Estimates, from a fitted model

compound | ML-estimated characteristic Debye temperature [K]
BaCrFeSb2 is 219
GdGa0.56Ni2.44 is 290
cubic Co21Si6Sb2 (#225) is 408
Ba0.5Rb0.5FeO3 is 362
SrAs2 is 243
GeCdN2 is 460
LaPdMg is 210
Cs2Pd3Se4 is 126